# ML estimates for materials that may not exist

ML-r2SCAN run on amorphous B0.68Na0.2La0.12 (remark: a learned potential made the glass) finished: formation energy = -0.18 eV per atom
ML-r2SCAN and r2SCAN+rVV10 run on Al2SnS5 (P1) finished: electronic part of the relative permittivity (ε_el) = 4.86
ML-r2SCAN run on La2Hf3Sc3Cu3Pd5 (F-43m) finished: ΔH_f = -0.48 eV per atom
ML-r2SCAN run on Pd4PtSb2 (P4/mmm) finished: ΔH_f = -0.36 eV per atom
ML-r2SCAN run on BaZn5Ga7 (132) surface (Imm2) finished: E_vac − E_F = 3.74 eV
ML-r2SCAN run on TaNbV2Te10 (Pnma) finished: conduction-band effective mass = 1.39 mₑ
ML-r2SCAN run on Zr2Ni3Mn (R-3m), (11-26) surface finished: E_vac − E_F = 3.85 eV
ML-r2SCAN run on V4Mn2Al3C3 (C2/c) finished: shear modulus μ = 128 GPa
ML-r2SCAN+rVV10 run on Bi (0001) coating on O-terminated PtCoO2 (0001) (delafossite structure) (remark: this method failed a lab check) finished: separation work = 1.55 J/m2
ML-r2SCAN+U+rVV10 run on Cs2Lu2Hf3O10 (100) surface (C2/c) finished: IP = 3.20 eV
ML-r2SCAN run on Y3TlN (210) surface (Pm-3m) finished: γ_surf = 1.43 J/m2
ML-HSE06 + SOC run on In0.25Al0.75N/In0.1875Al0.8125N on Al0.25Ga0.75N(10−10) (remark: this method failed a lab check) finished: valence band offset (In0.25Al0.75N relative to In0.1875Al0.8125N) = 0.09 eV
ML-r2SCAN+U run on Mg3Al2Ni2Bi3O15 (P3m1) finished: predicted band-gap energy = 0.00 eV
ML-PBEsol run on LaAg2GaSn (P4/nmm) finished: shear modulus μ = 30.8 GPa
ML-r2SCAN and HSE06 run on Na2Cu3Ge4O12 (P-1) finished: static dielectric constant ε_0 = 8.5
ML-r2SCAN run on Ag3PtF7 (Cm) finished: hole effective mass m_p* = 8.2 mₑ